Estimated by a model fitted to DFT

With ML-estimated HSE06, we obtain for Si on B's site next to interstitial Cl in zinc-blende BAs (remark: shallow levels aren't counted) a +1/0 thermodynamic level (from VBM) of 0.58 eV.
Calculations on In in place of one La atom beside substitutional Ge on the La sublattice in hexagonal La2O3 with surrogate HSE06 (remark: shallow levels aren't counted) yield a location of ε(+2/+1) above the valence band edge of 0.36 eV.
Calculations on the In_Cd-Nb_Cd complex in zinc-blende CdTe (F-43m) with ML-HSE06 (remark: shallow levels aren't counted) yield a transition level above valence band (+2/+1) of 1.12 eV.
With ML-predicted HSE06, we obtain for the O vacancy as a nearest neighbour of one Ca atom in place of a host Ga atom in monoclinic Ga2O3 (remark: shallow levels aren't counted) a transition level above valence band (+1/-1) of 3.27 eV.
Calculations on a complex of a La atom occupying an Al site and W substituting for Al in α-Al2O3 with surrogate HSE06 (remark: shallow levels aren't counted) yield a +1/0 level relative to the VBM of 5.18 eV.
With ML-predicted HSE06, we obtain for a single In atom replacing C adjacent to a single H interstitial in 4H-SiC (P63mc) (remark: shallow levels aren't counted) a ε(+1/0) − E_V of 0.97 eV.
Calculations on the 1NN complex of Fe substituting for Y with the Ca_Y substitutional defect in cubic Y2O3 (Ia-3) with ML-predicted HSE06 (remark: shallow levels aren't counted) yield a location of ε(-2/-3) above the valence band edge of 5.6 eV.
With estimated HSE06, we obtain for the first-neighbour pair formed by Na at an interstitial site and Nb substituting for Ga in wurtzite GaN (P63mc) (remark: shallow levels aren't counted) a ε(+3/+2) − E_V of 1.59 eV.